## NdPt2(100)/Co3O4(100) interface
ML-r2SCAN+rVV10 with HSE06 band edges results
remark: this method failed a lab check; 4f levels left out
Schottky barrier Φ_n: 1.34 eV

## TiAl(101)/In6WO12(11-20) interface
ML-r2SCAN+rVV10 with HSE06 band edges results
remark: this method failed a lab check
Schottky barrier Φ_n: 0.01 eV

## Na(110)/As2Te3(100) interface
ML-r2SCAN+rVV10 with HSE06 band edges results
remark: this method failed a lab check
Schottky barrier Φ_n: -0.03 eV

## Mg(0001)/CaO(100) interface
ML-r2SCAN+rVV10 with HSE06 band edges results
remark: this method failed a lab check
Schottky barrier Φ_n: 1.70 eV

## cubic La(111)/Cu2SiSe3(010) interface
ML-r2SCAN+rVV10 with HSE06 band edges results
remark: this method failed a lab check
Schottky barrier Φ_n: 0.25 eV

## Mo2GaC(0001)/InGaN2(010) [wurtzite (10-10)] interface
ML-r2SCAN+rVV10 with HSE06 band edges results
remark: this method failed a lab check
Schottky barrier Φ_n: -0.07 eV

## I4/mmm In(101) on C2/c LuNbO4(110)
ML-r2SCAN+rVV10 with HSE06 band edges results
remark: this method failed a lab check
Schottky barrier Φ_n: 1.52 eV

## Cmcm ZrSi(001) on Fm-3m CaF2(111)
ML-r2SCAN+rVV10 with HSE06 band edges results
remark: this method failed a lab check
Schottky barrier Φ_n: 2.53 eV

## FeCo(110)/GaSb(100) interface
ML-r2SCAN+rVV10 with HSE06 band edges results
remark: this method failed a lab check
Schottky barrier Φ_n: 0.67 eV

## Ni2B(101)/InP(110) interface
ML-r2SCAN+rVV10 with HSE06 band edges results
remark: this method failed a lab check
Schottky barrier Φ_n: 0.37 eV

## Fm-3m Pt(110) on Fm-3m PbS(100)
ML-r2SCAN+rVV10 with HSE06 band edges results
remark: this method failed a lab check
Schottky barrier Φ_n: 0.09 eV

## Cu6Sn5(100)/GaSb(110) interface
ML-r2SCAN+rVV10 with HSE06 band edges results
remark: this method failed a lab check
Schottky barrier Φ_n: 0.54 eV